Surrogate-model predictions

rhombohedral LiTaO$_{3}$ [R3c, #161], interstitial cobalt diffusion, charge state +3 | ML-r2SCAN | migration barrier 2.46 eV
tetragonal SrTiO$_{3}$ [I4/mcm, #140], pair made of a magnesium-for-titanium substitution and an iron-for-strontium substitution | ML-estimated HSE06 (remark: shallow levels aren't counted) | charge-state transition level (-1/+1) referenced to the VBM 0.78 eV
zinc-blende GaAs [F$\bar{4}$3m, #216], interstitial tantalum diffusion, charge state +1 | surrogate r2SCAN | migration barrier 1.57 eV
rutile TiO$_{2}$, pair made of vanadium at an interstitial site and a tin-for-titanium substitution | ML-predicted HSE06 | E$_{b}$ for neutral pair from neutral constituents (energy cost of separating the pair) 0.02 eV
4H-SiC, pair made of chromium at an interstitial site and a gold-for-carbon substitution | ML-estimated HSE06 | E$_{b}$ for ($\mathrm{Au_{C}}$-$\mathrm{Cr_{i}}$)$^{×}$ formed from $\mathrm{Au_{C}}$′ + $\mathrm{Cr_{i}}^{•}$ (energy cost of separating the pair) 2.17 eV
ZnO [P63mc], Mo migration by the vacancy mechanism, wurtzite, on Zn's site, paired with a vacancy of Zn, charge +2 | surrogate HSE06 | migration barrier 2.17 eV
α-Al2O3 [R-3c], Ca on Al's site next to F on O's site | estimated HSE06 (remark: shallow levels aren't counted) | charge-state transition level (+1/+2) referenced to the VBM 0.27 eV
α-quartz SiO$_{2}$ [P3$_{2}$21, #154], pair made of a vacancy on the oxygen sublattice and a beryllium-for-silicon substitution | ML-predicted HSE06 | E$_{b}$ for ($\mathrm{Be_{Si}}$-$\mathrm{V_{O}}$)$^{×}$ formed from $\mathrm{Be_{Si}}^{×}$ + $\mathrm{V_{O}}^{×}$ (energy cost of separating the pair) 5.35 eV
Ge-I, pair made of interstitial germanium and fluorine at an interstitial site | ML-predicted HSE06 (remark: shallow levels aren't counted) | charge-state transition level (-1/+1) referenced to the VBM 0.7 eV
argutite (GeO$_{2}$), pair made of a gallium-for-germanium substitution and a barium-for-germanium substitution | ML-estimated HSE06 | E$_{b}$ for neutral pair from neutral constituents (energy cost of separating the pair) 1.27 eV
wurtzite AlN [P63mc], Mo on Al's site next to Y on Al's site | ML-HSE06 (remark: shallow levels aren't counted) | charge-state transition level (+1/+2) under the CBM 3.67 eV
2H-WSe$_{2}$ [P6$_{3}$/mmc, #194], pair made of lithium at an interstitial site and a phosphorus-for-selenium substitution | surrogate HSE06 | E$_{b}$ for neutral pair from neutral constituents (energy cost of separating the pair) 1.87 eV
bixbyite In$_{2}$O$_{3}$ [Ia$\bar{3}$, #206], diffusion of oxygen-site carbon via oxygen vacancies, charge state 0 | surrogate r2SCAN | migration barrier 1.93 eV
diamond cubic Si, pair made of nickel at an interstitial site and a monovacancy | ML-HSE06 | E$_{b}$ for Fermi energy at the valence band edge (energy cost of separating the pair) 1.2 eV
HfO$_{2}$ [Pca2$_{1}$, #29], pair made of nickel at an interstitial site and a titanium-for-hafnium substitution | ML-estimated HSE06 | E$_{b}$ for Fermi level at the host's own trapped hole's level (energy cost of separating the pair) 0.52 eV
β-Si$_{3}$N$_{4}$, pair made of a vacancy on the nitrogen sublattice and a rhenium-for-silicon substitution | ML-HSE06 | E$_{b}$ for neutral pair from neutral constituents (energy cost of separating the pair) 3.09 eV
β-Ga$_{2}$O$_{3}$ [C2/m, #12], pair made of lithium at an interstitial site and a sodium-for-gallium substitution | ML-predicted HSE06 | E$_{b}$ for ($\mathrm{Na_{Ga}}$-$\mathrm{Li_{i}}$)′ formed from $\mathrm{Na_{Ga}}$′′ + $\mathrm{Li_{i}}^{•}$ (energy cost of separating the pair) 1.28 eV
bixbyite Y$_{2}$O$_{3}$ [Ia$\bar{3}$, #206], interstitial phosphorus diffusion, charge state +5 | ML-predicted HSE06 | migration barrier 2.65 eV
rhombohedral LaAlO$_{3}$, pair made of nitrogen at an interstitial site and an indium-for-aluminum substitution | ML-predicted HSE06 (remark: shallow levels aren't counted) | charge-state transition level (+3/+4) referenced to the VBM 0.04 eV
cubic ZnS, pair made of a phosphorus-for-sulfur substitution and a carbon-for-sulfur substitution | surrogate HSE06 (remark: shallow levels aren't counted) | charge-state transition level (-2/-1) under the CBM 1.54 eV
C [Fd-3m], Sr migration by the vacancy mechanism, diamond-cubic, on C's site, paired with a vacancy of C, charge -2 | estimated r2SCAN | migration barrier 8.69 eV
zinc-blende GaSb, pair made of a silicon-for-antimony substitution and a magnesium-for-gallium substitution | ML-estimated HSE06 (remark: shallow levels aren't counted) | charge-state transition level (-2/-1) referenced to the VBM 0.2 eV
BN [F$\bar{4}$3m, #216], pair made of a calcium-for-boron substitution and a carbon-for-nitrogen substitution | surrogate HSE06 (remark: shallow levels aren't counted) | charge-state transition level (-1/0) referenced to the VBM 2.05 eV
rhombohedral YOF [R$\bar{3}$m, #166], interstitial palladium diffusion, charge state +2 | estimated r2SCAN | migration barrier 2.05 eV